crystal  method  remark  predicted Tauc gap [eV]
glassy Ge$_{0.57}$B$_{0.43}$O$_{0.911}$N$_{0.583}$  ML-r2SCAN with HSE06's shift  a learned potential made the glass; this method failed a lab check  3.96
glassy La$_{0.91}$Lu$_{0.09}$O$_{1.327}$N$_{0.115}$  ML-r2SCAN with HSE06's shift  a learned potential made the glass; this method failed a lab check  3.39